Estimated by a model fitted to DFT

monoclinic HfO2 (space group P21/c), B on Hf's site next to Sc on Hf's site / ML-hybrid DFT (HSE06) / binding energy (positive if they attract) (B_Hf(+1) + Sc_Hf(-1) → B_Hf–Sc_Hf(0)): 1.04 eV
aluminium nitride (AlN), pair made of an interstitial hydrogen atom and a nitrogen antisite on the aluminum site / ML-hybrid DFT (HSE06) / binding energy (positive if they attract) (between neutral defects): 4.01 eV
indium monophosphide (InP), pair made of an interstitial manganese atom and an interstitial hydrogen atom / ML-hybrid DFT (HSE06) / binding energy (positive if they attract) (H_i(+1) + Mn_i(0) → H_i–Mn_i(+1)): 0.72 eV
4H-carborundum, pair made of an interstitial fluorine atom and a boron substitutional on silicon / ML-estimated hybrid DFT (HSE06) / binding energy (positive if they attract) (B_Si(-1) + F_i(-1) → B_Si–F_i(-2)): -0.52 eV
indium gallium zinc oxide (InGaZnO₄) (space group P2/m, monoclinic), pair made of interstitial oxygen and a beryllium substitutional on gallium, ordered alloy / ML-hybrid DFT (HSE06) / binding energy (positive if they attract) (Be_Ga(0) + O_i(0) → Be_Ga–O_i(0)): 1.19 eV
gallium mononitride (GaN), pair made of an interstitial chlorine atom and a silicon substitutional on gallium / estimated hybrid DFT (HSE06) / binding energy (positive if they attract) (Si_Ga(+1) + Cl_i(+1) → Si_Ga–Cl_i(+2)): -0.36 eV
2H-moly disulfide, pair made of a vacant molybdenum site and a tin substitutional on molybdenum / estimated hybrid DFT (HSE06) (remark: shallow levels aren't counted) / transition level above valence band (0/-1): 0.18 eV
gallium monoarsenide (GaAs), pair made of a tellurium substitutional on arsenic and a calcium substitutional on gallium / ML-hybrid DFT (HSE06) / binding energy (positive if they attract) (Fermi level at mid-gap): 0.43 eV